Surrogate-model predictions

estimated HSE06 predicts that Ti incorporated on the Zr sublattice next to Fe incorporated on the Hf sublattice in HZO (space group Pc, No. 7) (ordered mixed crystal) has a binding energy (energy cost of separating the pair) for Fe(Hf)⁺¹ + Ti(Zr)⁺¹ → (Fe(Hf)–Ti(Zr))⁺² of 0.08 eV.

surrogate HSE06 gives a vacancy of O next to interstitial Cu in monoclinic HfO2 (space group P21/c) (remark: shallow levels aren't counted) a charge-state transition level (+1/0) referenced to the VBM of 4.88 eV.

surrogate HSE06 predicts that Nb incorporated on the Al sublattice next to F incorporated on the O sublattice in theta-alumina has a binding energy (energy cost of separating the pair) for Fermi energy at the valence band edge of -1.14 eV.

surrogate r²SCAN predicts that N migration by the interstitial mechanism in SiC (space group P63mc) (4H, charge -2) has a migration barrier of 2.26 eV.

ML-predicted HSE06 gives a Co interstitial defect next to a vacancy in diamond (carbon) a binding energy (energy cost of separating the pair) for Vac(C)⁻¹ + Co(i)⁺¹ → (Vac(C)–Co(i))⁰ of 5.41 eV.

ML-HSE06 predicts that a vanadium interstitial defect next to As incorporated on the N sublattice in hexagonal gallium nitride has a binding energy (energy cost of separating the pair) for Fermi energy at the conduction band edge of 0.45 eV.